Surrogate-model predictions

zinc-blende GaSb [F-43m], empty Ga lattice site paired with O on the Sb sublattice at nearest-neighbour distance / ML-estimated HSE06 / complex binding energy, O_Sb(+1) + v_Ga(-3) → O_Sb–v_Ga(-2): 1.52 eV
polar orthorhombic HfO2, Cu on Hf's site next to N on O's site / ML-predicted HSE06 / neutral-state association energy: 3.37 eV
wurtzite AlN, P atom occupying a N site paired with a Zr atom occupying an Al site / surrogate HSE06 / binding energy when E_F lies at mid-gap: 0.02 eV
zinc-blende GaAs [F-43m], complex of substitutional tungsten on the gallium sublattice and interstitial hydrogen / estimated HSE06 / charge-neutral pair binding energy: 1.7 eV
4H-SiC, Bi_C-Ni_i pair / ML-estimated HSE06 / binding energy (positive if they attract) (Fermi level at mid-gap): 0.44 eV
Hf0.5Zr0.5O2 in hafnia's polar orthorhombic form, with Hf and Zr in alternate (001) planes, F on O's site next to Si on O's site / ML-predicted HSE06 / pair binding energy at total charge +5: -0.26 eV
c-BN, substitutional Y on the B site next to C at a site normally held by B / estimated HSE06 / fixed-charge binding energy for C_B(+1) + Y_B(0) → C_B–Y_B(+1): 0.5 eV
cassiterite (SnO2), Fe on Sn's site next to a vacancy of O / ML-predicted HSE06 / binding energy (positive if they attract) (Fe_Sn(+1) + v_O(+2) → Fe_Sn–v_O(+3)): -0.43 eV